Neural-network predictions for possibly hypothetical materials:

Calculations on single-layer Sb2Te3 contacted by TaN (110) with ML-r2SCAN+rVV10 with HSE06 band edges (remark: this method failed a lab check) yield an n-type Schottky barrier of -0.16 eV.
With ML-r2SCAN+rVV10, we obtain for a-Ti0.71Ta0.29Ox (remark: a learned potential made the glass) a tensile modulus of 110 GPa.
Calculations on a-Nb0.74B0.26Ox with ML-r2SCAN with HSE06's shift (remark: a learned potential made the glass; this method failed a lab check) yield an estimated optical band gap Eg from the Tauc plot of 4.22 eV.
With ML-r2SCAN+rVV10 with HSE06 band edges, we obtain for BaMg2As2 (0001) contacted by SrAg5 (0001) (remark: this method failed a lab check) an n-type Schottky barrier of 0.55 eV.
With ML-r2SCAN+U, we obtain for K3Mn4FeRhO14 (P3m1) (at 300 K) a lattice thermal conductivity κl in the absence of isotopic disorder of 5.0 W/(m K).
Calculations on tetragonal PbTiO3 (100) contacted by SiTe2 (0001) with ML-r2SCAN+rVV10 with HSE06 band edges (remark: this method failed a lab check) yield an n-type Schottky barrier of 2.08 eV.
With ML-r²SCAN, we obtain for Ti2Ni4CuAs3 (P-4m2) an estimated bandgap of 0.00 eV.
Calculations on a-ZrO2 covered by CoFe with ML-r²SCAN (remark: a learned potential made the glass; this method failed a lab check) yield an effective metal work function of 4.31 eV.